A fitted model's guesses for known or invented materials (not first-principles results):

Calculations on FePd₅Pt₄ (space group P2₁) with ML-r²SCAN yield a compression modulus of 212 GPa. With ML-HSE, we obtain for N on Cr's site in Cr9O14 (space group R32) (remark: further charges may be stable) a (0/1−) thermodynamic transition level above the valence band edge of 2.12 eV. Calculations on K₄PtP₂S₈ (10-2) (space group P-1) with ML-r²SCAN yield a surface energy of 0.17 J/m2. With ML-r2SCAN+rVV10, we obtain for C₁₅H₉Cl₂NO₃ (space group P-1) a hole effective mass mp* of 8.3 m_0. With ML-r²SCAN, we obtain for a-Ga₂O₃-SnO₂-ZnO-ZrO₂ (35.6 mol% SnO₂, 15.1 mol% ZnO and 12.3 mol% ZrO₂, balance Ga₂O₃) (remark: a learned potential made the glass) a DC dielectric constant of 13.6. With ML-r²SCAN, we obtain for monocalcium aluminate (space group P6₃) a hole effective mass mp* of 6.3 m_0. With an ML model of a dielectric-dependent hybrid+SOC, we obtain for the interface of β-Al₁.₂₅In₀.₅Ga₀.₂₅O₃ with β-Al₀.₇₅In₀.₅Ga₀.₇₅O₃ (substrate: β-Al₀.₂₅Ga₁.₇₅O₃(−201)) (remark: this method failed a lab check) a valence-band offset (β-Al₁.₂₅In₀.₅Ga₀.₂₅O₃ minus β-Al₀.₇₅In₀.₅Ga₀.₇₅O₃) of -0.20 eV. Calculations on Yb₆MoZn₅ (space group Cmmm) with ML-r²SCAN yield a ρ(300 K) of 35.6 micro-ohm cm. With ML-r2SCAN+rVV10, we obtain for an Os (0001) coating on TaC (110) (remark: this method failed a lab check) a work of interfacial separation per unit area of 5.26 J/m2. With ML-r2SCAN with HSE06 band edges, we obtain for V_O in CsNbTeO₆ (space group P4₁22) (remark: further charges may be stable) a (1+/0) thermodynamic transition level above the valence band edge of 2.35 eV. Calculations on Hᵢ in LiCuO (space group I4/mmm) with ML-r2SCAN with HSE06 band edges (remark: further charges may be stable) yield a (0/1−) thermodynamic transition level above the valence band edge of 1.60 eV. Calculations on Oᵢ in Sr₂(SbO₃)(OH)₃ (space group P-62m) with ML-HSE (remark: further charges may be stable) yield a (1+/0) thermodynamic transition level above the valence band edge of 1.20 eV.